# Neural-network predictions (not first-principles results)

A dilute Ti solute in W (Im-3m) was studied in ML-DFT-r2SCAN, where its dissolution energy from the elemental solute equals -0.75 eV.

An isolated Zr solute atom in 3C-Ag was studied in ML-DFT-r2SCAN, where its dissolution energy from the elemental solute equals 0.39 eV.

A dilute Pt solute in Sb (R-3m) was studied in ML-r2SCAN+rVV10, where its dissolution energy from the elemental solute equals 0.11 eV.

Within ML-DFT-r2SCAN, an isolated Au solute atom in fcc Cu is found to have a dissolution energy from the elemental solute of 0.11 eV.